At the ML-r²SCAN level, Sc6GeC2Se3 [C2/m] shows an imaginary part of the interband dielectric function at 2 eV of 11.
At the ML-r²SCAN level, MnCr2In2Au8 [P-42m] shows a minimum Drude plasma frequency over polarization directions of 4.0 eV.
According to ML-r²SCAN, Na7SnP2 [I4/mmm] has an electronic density of states at the Fermi level N(EF) of 0.15 per eV per atom.
At the ML-r2SCAN and r2SCAN+rVV10 level, SnTePbSeO2 [Cmc2_1] shows a double refraction of 0.45.
At the ML-r²SCAN level, Ca2(P2)Br2 [Cmce] shows a crystal binding energy relative to isolated atoms of 3.9 eV/atom.
According to ML-r²SCAN, Hf3Ni4Bi4 [I-42m] has a c-axis hole effective mass of 1.0 m_0.
At the ML-r²SCAN level, LiNbF6 [R-3] shows an electron effective mass along the c axis of 21 m_0.
According to ML-r²SCAN, AgIn2I3 [Pnma] has a predicted derivative of the smallest direct gap with respect to ln V of 2.1 eV.
According to ML-r2SCAN+D4, Lu6La4O15 [C2/m] has an atomic volume of 15 Å³ per atom.
According to ML-r²SCAN, CsRbHfH6 [P-62m] has a hole density-of-states effective mass of 5 m_0.
According to ML-r2SCAN+rVV10, Ac3CoBi [I4/mcm] has an imaginary part of the interband dielectric function at 5 eV of 7.5.
According to ML-r²SCAN, Ga3Mn2Pt [P4/mmm] has a bulk modulus −V(∂P/∂V) of 103 GPa.
At the ML-r2SCAN+rVV10 level, Y2CGa [P6_3/mmc] shows an atomic volume of 21 Å³ per atom.
According to ML-r²SCAN, Cu75Al13Mg12 amorphous alloy (at.%) (remark: a learned potential made the glass) has a ⟨CN⟩ of 12.
At the ML-r²SCAN level, Np2S3 [Cc] shows an electronic density of states at the Fermi level N(EF) of 0.059 per eV per atom.
According to ML-r2SCAN shifted to the HSE06 gap, Al16Si2B6O37 [C2/m] has a birefringence Δn at 589 nm of 0.023.
At the ML-r2SCAN with HSE06 band edges level, Y5Si3 on an InGaAs2 (110) substrate (remark: this method failed a lab check) shows a p-type SBH of 0.7 eV.
At the ML-r2SCAN+rVV10 level, Sr12MgCd2S15 [P-1] shows an energy offset between the first and second valence bands of 0.00 eV.
At the ML-r²SCAN level, CdBi2SnO6 [R3] shows a largest longitudinal piezoelectric charge coefficient of 91 pC/N.
According to ML-r²SCAN, BaPt [P63/mmc] has a zero-point vibrational energy of 14 meV per atom.
At the ML-HSE06 level, Ce2Sc8Pb3O22 [P6_3] shows a predicted band gap with SOC of 3.4 eV.
At the ML-r²SCAN level, CaPdAlSc2 [R-3m] shows a small-sphere absorption in water over the 400–700 nm range of 24 μm²/μm³.
According to ML-r²SCAN, Ni12SnGe3 [P4/mmm] has a λ × ρ0 of 33 ×10⁻¹⁶ Ω m².
At the ML-r²SCAN level, Th2SnO2 [I4/mmm] shows an imaginary part of the interband dielectric function at 0.75 eV of 6.